Approximate values from a learned model for materials that may not exist (not first-principles results)

According to an ML model of a learned potential, a-Se-Te-Ga-As (17 at.% Te, 12 at.% Ga and 9 at.% As, balance Se) has a density of 4.66 g/cm³.

At the ML model of a learned potential level, amorphous yttrium silicon aluminum oxide (Y₀.₅₃Si₀.₃₄Al₀.₁₃O₁.₆₇) shows a density of 4.05 g/cm³.

At the ML model of a learned potential level, amorphous silicon lanthanum oxide (Si₀.₇₂La₀.₂₈O₁.₈₆) shows a density of 3.43 g/cm³.

According to an ML model of a learned potential, a-SiAlON (21 at.% Si, 18.6 at.% Al, 41 at.% O and 19.3 at.% N) has a density of 2.77 g/cm³.

According to an ML model of a learned potential, amorphous As56Y44 oxynitride with 9% N has a density of 4.58 g/cm³.

According to an ML model of a learned potential, a-S-Ga-Se (39 at.% Ga and 6 at.% Se, balance S) has a density of 3.40 g/cm³.

According to an ML model of a learned potential, a-LaSiTaON (20.2 at.% La, 13.7 at.% Si, 4.2 at.% Ta, 49.6 at.% O and 12.4 at.% N) has a density of 5.50 g/cm³.

At the ML model of a learned potential level, amorphous strontium germanium aluminum oxide (Sr₀.₄₆Ge₀.₃₆Al₀.₁₈O₁.₄₅) shows a density of 3.97 g/cm³.

According to an ML model of a learned potential, a-Te-Ga-Ge (22 at.% Ga and 5 at.% Ge, balance Te) has a density of 5.35 g/cm³.

At the ML model of a learned potential level, a-AlSiON (19.7 at.% Al, 18.9 at.% Si, 49.8 at.% O and 11.7 at.% N) shows a density of 2.70 g/cm³.

According to an ML model of a learned potential, amorphous magnesium strontium aluminum silicon oxide (Mg₀.₂₈Sr₀.₂₄Al₀.₂₄Si₀.₂₄O₁.₃₆) has a density of 3.24 g/cm³.

According to an ML model of a learned potential, a-Se-Ge-Ga-Te (27 at.% Ge, 17 at.% Ga and 16 at.% Te, balance Se) has a density of 4.83 g/cm³.

At the ML model of a learned potential level, a-GaAs₅Se₄ shows a density of 4.50 g/cm³.

At the ML model of a learned potential level, amorphous As27Ge13Ga35S25 shows a density of 4.29 g/cm³.

According to an ML model of a learned potential, a-Se-Sb-Ge-Te (28 at.% Sb, 17 at.% Ge and 3 at.% Te, balance Se) has a density of 4.95 g/cm³.

At the ML model of a learned potential level, a-SiSrYON (18.5 at.% Si, 17.2 at.% Sr, 7.3 at.% Y, 40.4 at.% O and 16.5 at.% N) shows a density of 3.95 g/cm³.

At the ML model of a learned potential level, amorphous As43Sb16Se41 shows a density of 4.68 g/cm³.

At the ML model of a learned potential level, amorphous tantalum silicon oxide (Ta₀.₅₃Si₀.₄₇O₂.₂₆₅) shows a density of 4.64 g/cm³.

According to an ML model of a learned potential, amorphous silicon yttrium magnesium oxide (Si₀.₇Y₀.₁₉Mg₀.₁₁O₁.₇₉₅) has a density of 2.86 g/cm³.

At the ML model of a learned potential level, amorphous Mg58Si42 oxynitride with 12% N shows a density of 2.77 g/cm³.

At the ML model of a learned potential level, a-Si-Te-Se-S (21 at.% Te, 19 at.% Se and 11 at.% S, balance Si) shows a density of 3.32 g/cm³.

At the ML model of a learned potential level, a-S-Ge-Te (27 at.% Ge and 18 at.% Te, balance S) shows a density of 3.17 g/cm³.

At the ML model of a learned potential level, a-Se-Ge-Te-Si (30 at.% Ge, 14 at.% Te and 10 at.% Si, balance Se) shows a density of 4.29 g/cm³.

At the ML model of a learned potential level, amorphous Ge34Si26Sb4S22Te14 shows a density of 3.88 g/cm³.

According to an ML model of a learned potential, amorphous Si17Ge17Ga2S64 has a density of 2.15 g/cm³.

At the ML model of a learned potential level, a-YSiTaON (17.5 at.% Y, 11.6 at.% Si, 8.2 at.% Ta, 48.3 at.% O and 14.4 at.% N) shows a density of 5.34 g/cm³.

At the ML model of a learned potential level, a-Se-Sb-Ge (24 at.% Sb and 13 at.% Ge, balance Se) shows a density of 4.69 g/cm³.

According to an ML model of a learned potential, amorphous Ge53Ti35Sc12 oxide has a density of 3.73 g/cm³.

At the ML model of a learned potential level, amorphous silicon strontium oxide (Si₀.₇₉Sr₀.₂₁O₁.₇₉) shows a density of 2.72 g/cm³.

At the ML model of a learned potential level, amorphous Si85Sc10Ti5 oxynitride with 18% N shows a density of 2.52 g/cm³.

According to an ML model of a learned potential, a-SiYAlON (20.3 at.% Si, 9.2 at.% Y, 7.4 at.% Al, 58 at.% O and 5 at.% N) has a density of 3.21 g/cm³.

At the ML model of a learned potential level, amorphous Si61Sr39 oxynitride with 12% N shows a density of 3.35 g/cm³.